# A fitted model's guesses for materials that may not exist (not calculations)

When Fm-3m KF(100) on Fd-3m ZnGa2O4(100) is calculated with ML-r2SCAN+rVV10 with HSE06 band edges, the valence band offset ΔE_v (positive if lower in ZnGa₂O₄) is -1.29 eV. When Zr vacancy in K2Zn2ZrS5 (Cmcm) (in the growth that favours it most) is calculated with ML-r2SCAN+rVV10 with HSE06 band edges (remark: further charges may be stable), the formation energy with the Fermi level at midgap is 2.12 eV. When a film of W₂B(101) on SiGe(110) is calculated with ML-r2SCAN+rVV10 with HSE06 band edges (remark: this method failed a lab check), the electron barrier height is 0.72 eV. When a-AlSiSeS (atomic ratio Al:Si:Se:S = 16:22:40:22) is calculated with ML-r2SCAN+D3 (remark: a learned potential made the glass), the formation energy is -0.64 eV per atom. When Hf₇O₃₂Ru₄Te₄Zr (P1, triclinic) is calculated with ML-HSE06, on the structure from r2SCAN+U, the clamped-ion dielectric permittivity ε(∞) is 5.11. When the (112̄) facet of In₂MoO₆ (Cm, monoclinic) is calculated with ML-r2SCAN+U, the VBM depth below vacuum is 7.29 eV. We ran ML-HSE06+SOC on a Cd₀.₉₃₇₅Mg₀.₀₆₂₅Se₀.₅₆₂₅Te₀.₄₃₇₅/Hg₀.₅Mg₀.₅Se₀.₆₂₅Te₀.₃₇₅ heterostructure grown on GaSb(001) (remark: this method failed a lab check) and found that its conduction band offset ΔE_c (positive if lower in Cd₀.₉₃₇₅Mg₀.₀₆₂₅Se₀.₅₆₂₅Te₀.₄₃₇₅) is -0.20 eV. When the (114) facet of KLi₃O₄Pb (P1̄, triclinic) (from the bulk band edges) is calculated with ML-HSE06 hybrid DFT, the VBM depth below vacuum is 6.14 eV. We ran ML-r2SCAN meta-GGA on Rb2O (Pn-3m) and found that its orientation-averaged linear expansion coefficient α(300 K) is 29.8 ×10⁻⁶ K⁻¹. When AgTa0.75Nb0.25O3/KTaO3 on Ba0.5Pb0.5TiO3(001) is calculated with an ML model of a dielectric-dependent hybrid+SOC (remark: this method failed a lab check), the conduction band offset ΔE_c (positive if lower in AgTa₀.₇₅Nb₀.₂₅O₃) is 0.15 eV. We ran ML-r2SCAN+rVV10 on P42/mnm RuO2(110) on F-43m ZnTe(110) (remark: this method failed a lab check) and found that its W_sep is 0.81 J/m2. We ran ML-r2SCAN meta-GGA on Al₄Li₃NaSc₁₆Se₃₂ (P3₁21, trigonal) and found that its shear modulus is 25.9 GPa.